Estimated by a model fitted to DFT

With ML-predicted r2SCAN+rVV10, we obtain for the SrHg(111) (Pm-3m)/lithium(110) (Im-3m) interface a work of separation of 1.12 J/m². Calculations on the protactinium nitride (100) (Fm-3m)/YRh2(100) (Fd-3m) interface with ML-predicted r2SCAN+rVV10 yield a work of separation of 3.32 J/m². Calculations on R3m NiS(10-11) on C2/c GdNbO4(010) with ML-predicted r2SCAN+rVV10 (remark: this method failed a lab check: work of separation) yield a work of separation of 0.59 J/m². With ML-predicted r2SCAN+rVV10, we obtain for the lithium chloride (100) (Fm-3m)/strontium peroxide (001) (I4/mmm) interface a work of separation of 0.68 J/m². With ML-predicted r2SCAN+rVV10, we obtain for the vanadium aluminum carbide (0001) (P6_3/mmc)/BaCu4S3(010) (Cmcm) interface (remark: this method failed a lab check: work of separation) a work of separation of 2.46 J/m². With ML-predicted r2SCAN+rVV10, we obtain for the niobium arsenide (001) (I4_1md)/lithium(100) (Im-3m) interface a work of separation of 2.56 J/m². Calculations on the Nb21S8(110) (I4/m)/thulium(10-10) (P6_3/mmc) interface with ML-predicted r2SCAN+rVV10 yield a work of separation of 3.18 J/m². With ML-predicted r2SCAN+rVV10, we obtain for Pd(111) on TiAl-ended Ti3AlC(111) (antiperovskite structure) (remark: this method has passed no lab check, and failed one on pairs that react) a work of separation of 5.27 J/m².